Surrogate-model predictions

{"compound": "baddeleyite-type HfO2", "system": "Na_Hf-Mn_i complex", "method": "surrogate HSE06", "remark": "shallow levels aren't counted", "ε(+2/+1) above the valence band maximum [eV]": 1.11}